These notes report only estimates from a machine-learned model of what the named methods would give, not calculations or measurements. Some random noise has been added.

At the ML-estimated r2SCAN+rVV10 level, the relaxed separation work for Mo(110) deposited over boron at 0.50 monolayer coverage on Mo2N(001) (remark: this method has passed no lab check, and failed one on pairs that react) is about 4.20 J m-2.
For InTaO4(010) covered first with hydrogen at an areal density of 5.4 nm^-2 and then with Pt3Sn(111) (remark: not checked against measurements), we find the ML-estimated r²SCAN work of adhesion (energy per area to part the interface into relaxed surfaces, leaving the impurity where the energy is lower) to be 0.8 J m-2.
In the ML-estimated r²SCAN description of Cr(110) on CaF2(111) with phosphorus at an areal density of 3.9 nm^-2 trapped beneath the film (remark: not checked against measurements), the work of adhesion (energy per area to part the interface into relaxed surfaces, leaving the impurity where the energy is lower) is about 0.13 J m-2.
Next is Ru(0001) on Si-terminated La2SiO5(010) with 1.6 sulfur atoms per square nanometre where the two meet (remark: this method failed a lab check: a work of adhesion's change between two substrates), where ML-estimated r2SCAN+rVV10 puts the work of separation after relaxation at 0.99 J m-2.
